Surrogate-model predictions

Task: estimate the estimated r2SCAN+rVV10 result for cubic Rh(111) deposited on monoclinic LaVO4(010) (remark: this method failed a lab check: work of separation).
Answer: separation work 0.88 J/m²

Task: estimate the estimated r2SCAN+rVV10 result for P6/mmm LaGa2(10-12) on Fm-3m Ir(110).
Answer: separation work 4.09 J/m²

Q: What does estimated r2SCAN+rVV10 give for orthorhombic ZrSi2(010) deposited on orthorhombic CrB4(101)?
A: The separation work is 3.28 J/m².

Q: What does estimated r2SCAN+rVV10 give for P63/mmc Pt2Si3(0001) on P6/mmm AlB2(10-12)?
A: The separation work is 2.56 J/m².

Task: estimate the estimated r2SCAN+rVV10 result for Im-3m Mo(100) on P-31m CdAs2O6(10-10) (remark: this method failed a lab check: work of separation).
Answer: separation work 4.36 J/m²

Task: estimate the estimated r2SCAN+rVV10 result for orthorhombic BaSiN2(010) deposited on monoclinic ZrMo2O8(001).
Answer: separation work 0.72 J/m²

Task: estimate the estimated r2SCAN+rVV10 result for cubic TiTc(110) deposited on tetragonal Sn(101).
Answer: separation work 3.03 J/m²

Task: estimate the estimated r2SCAN+rVV10 result for cubic Cu3NbS4(110) deposited on cubic NaCl(100).
Answer: separation work 0.4 J/m²

Task: estimate the estimated r2SCAN+rVV10 result for cubic BaNbO3(110) deposited on tetragonal Cu2S(101) (remark: this method failed a lab check: work of separation).
Answer: separation work 1.21 J/m²

Q: What does estimated r2SCAN+rVV10 give for In(101)/HfO2(001) (baddeleyite type) (remark: this method failed a lab check: a work of adhesion's change between two substrates)?
A: The ideal work of separation (W_sep) is 0.66 J/m².

Task: estimate the estimated r2SCAN+rVV10 result for Ce(001)/rock salt-type VC(001) (remark: this method has passed no lab check, and failed one on pairs that react).
Answer: ideal work of separation (W_sep) 2.75 J/m²

Task: estimate the estimated r2SCAN+rVV10 result for Pbam Y4C5(010) on P-3m1 MgCl2(0001) (remark: this method failed a lab check: work of separation).
Answer: separation work 0.44 J/m²

Q: What does estimated r2SCAN+rVV10 give for F-43m CuI(100) on Pnnm RuP2(101)?
A: The separation work is 0.93 J/m².

Q: What does estimated r2SCAN+rVV10 give for cubic NiSi2(110) deposited on cubic CoAl(110)?
A: The separation work is 4.35 J/m².

Task: estimate the estimated r2SCAN+rVV10 result for cubic TaC(100) deposited on cubic CdTe(110) (remark: this method failed a lab check: work of separation).
Answer: separation work 0.71 J/m²

Task: estimate the estimated r2SCAN+rVV10 result for Fm-3m ZrB12(100) on Im-3m K(100).
Answer: separation work 1.44 J/m²

Q: What does estimated r2SCAN+rVV10 give for hexagonal Zr(0001) deposited on cubic Co2FeAl(110)?
A: The separation work is 4.17 J/m².

Q: What does estimated r2SCAN+rVV10 give for hexagonal LaZn5(0001) deposited on tetragonal Sr3SiO5(110) (remark: this method failed a lab check: work of separation)?
A: The separation work is 1.3 J/m².

Task: estimate the estimated r2SCAN+rVV10 result for cubic Co(100) deposited on cubic BaMoO3(100).
Answer: separation work 2.77 J/m²

Task: estimate the estimated r2SCAN+rVV10 result for cubic C(100) deposited on rhombohedral NaInS2(10-14).
Answer: separation work 1.72 J/m²

Q: What does estimated r2SCAN+rVV10 give for Mg(0001)/CuAl2-type Ni2B(112) (remark: this method has passed no lab check, and failed one on pairs that react)?
A: The ideal work of separation (W_sep) is 2.99 J/m².

Q: What does estimated r2SCAN+rVV10 give for cubic Co2MnSn(111) deposited on cubic LaMg3(111)?
A: The separation work is 3.25 J/m².

Q: What does estimated r2SCAN+rVV10 give for tetragonal TiAl(101) deposited on cubic FeNi3(100)?
A: The separation work is 5.27 J/m².

Q: What does estimated r2SCAN+rVV10 give for cubic Mo3Si(110) deposited on cubic SrHg(111)?
A: The separation work is 2.38 J/m².

Task: estimate the estimated r2SCAN+rVV10 result for cubic Na(100) deposited on tetragonal LaOF(101) (remark: this method failed a lab check: work of separation).
Answer: separation work 0.39 J/m²

Task: estimate the estimated r2SCAN+rVV10 result for Fm-3m Cu(110) on P4/mbm V3B2(100).
Answer: separation work 4.26 J/m²

Q: What does estimated r2SCAN+rVV10 give for tetragonal MoSi2(001) deposited on cubic Na3OCl(100) (remark: this method failed a lab check: work of separation)?
A: The separation work is 2.6 J/m².

Task: estimate the estimated r2SCAN+rVV10 result for monoclinic As2S3(010) deposited on tetragonal ZnSnAs2(110).
Answer: separation work 0.34 J/m²

Q: What does estimated r2SCAN+rVV10 give for cubic Nb(110) deposited on cubic LaPt2(110)?
A: The separation work is 3.61 J/m².

Task: estimate the estimated r2SCAN+rVV10 result for rhombohedral Sr2NI(10-14) deposited on orthorhombic CsO(011).
Answer: separation work 0.23 J/m²

Q: What does estimated r2SCAN+rVV10 give for tetragonal Ti2N(110) deposited on trigonal MgAl2C2(0001) (remark: this method failed a lab check: work of separation)?
A: The separation work is 2.73 J/m².

Q: What does estimated r2SCAN+rVV10 give for orthorhombic TiGe2(001) deposited on tetragonal InGaAs2(001) [zincblende (100)] (remark: this method failed a lab check: work of separation)?
A: The separation work is 1.37 J/m².